# Properties predicted by machine learning for possibly hypothetical materials

formula, symmetry, case, functional, remark, result
Au5Sn on AlN(0001), -, -, ML-r2SCAN meta-GGA, -, γ_int 1.41 J/m^2
IrPTe, Pbca, "S at the P position, in the growth regime where the defect forms most readily", ML-r²SCAN with HSE06 band edges, further charges may be stable, defect formation enthalpy with the Fermi energy at midgap 0.75 eV
magnesium scandium sulfide (MgSc6S8), I4mm, -, ML-r2SCAN meta-GGA, -, estimated band gap 0.00 eV
amorphous Mo74Ba26 oxynitride with 17% N, -, -, ML-r²SCAN with HSE06's shift, a learned potential made the glass; this method failed a lab check, estimated optical band gap Eg from the Tauc plot 3.64 eV
gallium zirconium nitride (GaZr3N5), P63/mmc, -, ML-r2SCAN meta-GGA, -, electronic contribution to the dielectric constant 8.1
zinc beryllium selenide (ZnBe3Se4), P-43m, "In at the Zn position, in the growth regime where the defect forms most readily", ML-r²SCAN with HSE06 band edges, further charges may be stable, defect formation enthalpy with the Fermi energy at midgap 0.82 eV
lanthanum telluride (La2Te3), Pnma, -, ML-r2SCAN meta-GGA, -, estimated band gap 0.46 eV
europium yttrium oxide (Eu2Y2O5), P21/c, -, ML-r2SCAN meta-GGA, -, bulk modulus 113 GPa